# Values estimated by a neural network for materials that may not exist (not calculations)

ML-r2SCAN+U run on MnCr2F8 (I-42m) finished: average electron effective mass = 2.57 m₀
ML-HSE run on Ag3As (P6_3/m, #176) finished: predicted electronic band gap = 0.00 eV
ML-r²SCAN run on Nb3In on β-Ga2O3(-201) finished: interfacial energy = -0.68 J/m2
ML-r2SCAN+rVV10 with HSE06 band edges run on BaGaAlTe4 (P4/nbm), interstitial H, in the growth that favours it most (remark: further charges may be stable) finished: formation energy (EF = Eg/2) = 1.60 eV
ML-GGA-PBEsol run on Ir2InB2 (Cmmm, #65) finished: rigidity modulus = 58 GPa
ML-GW (G₀W₀@r2SCAN) run on Ga2Si2O7 (C2/m) finished: predicted electronic band gap = 6.91 eV
ML-r²SCAN run on CoIr2Be (P4/mmm, #123), (Co_Ir + Ir_Co) defect complex, charge: 0 finished: formation energy of a pair of neighbouring anti-site defects = 0.12 eV
ML-r²SCAN run on LaGdO3 (P3m1, #156) finished: r2SCAN-BTE orientationally averaged lattice thermal conductivity at room temperature in the isotopically pure limit = 4.1 W/m·K